Estimates for ideal, clean interfaces

R-3m BaTiF6 (11-20) covered by P63/mmc Mg (0001)
functional: ML-predicted r2SCAN+rVV10
remark: this method failed a lab check: work of separation
work of interfacial separation: 0.5 J m⁻²

La(001) on Ta3N5(110) (pseudobrookite structure)
functional: ML-predicted r2SCAN+rVV10
remark: this method failed its lab check
work of separation (WoS): 2.1 J m⁻²

R-3c Ti2O3(0001) on Fm-3m NdTe(100)
functional: ML-predicted r2SCAN+rVV10
work of interfacial separation: 1.6 J m⁻²

Pnma BaH2 (001) covered by Fd-3m Ge (100)
functional: ML-predicted r2SCAN+rVV10
work of interfacial separation: 1.4 J m⁻²

Fd-3m YIr2(111) on I-42d AgAlTe2(110)
functional: ML-predicted r2SCAN+rVV10
remark: this method failed a lab check: work of separation
work of interfacial separation: 2 J m⁻²

Amm2 KNbO3 (100) covered by P63/mcm Zr5Al3C (10-10)
functional: ML-predicted r2SCAN+rVV10
remark: this method failed a lab check: work of separation
work of interfacial separation: 0.7 J m⁻²

Pm-3m ThRh3(111) on P63/mmc Dy(0001)
functional: ML-predicted r2SCAN+rVV10
work of interfacial separation: 3.5 J m⁻²

TiAl-ended Ti3AlN (001)–W (110) interface
functional: ML-predicted r2SCAN+rVV10
remark: this method has passed no lab check, and failed one on pairs that react
work of separation (WoS): 4.2 J m⁻²

P21/c SrNb2O6 (011) covered by Pmn21 AgCu2PS4 (010)
functional: ML-predicted r2SCAN+rVV10
work of interfacial separation: 0.6 J m⁻²

P63mc MoN (11-20) covered by P4/mmm TiAl (101)
functional: ML-predicted r2SCAN+rVV10
work of interfacial separation: 4.9 J m⁻²

Pca21 PtGeSe(010) on F-43m CuI(100)
functional: ML-predicted r2SCAN+rVV10
work of interfacial separation: 0.6 J m⁻²

P41212 TeO2 (101) covered by R-3m B (10-11)
functional: ML-predicted r2SCAN+rVV10
work of interfacial separation: 3.1 J m⁻²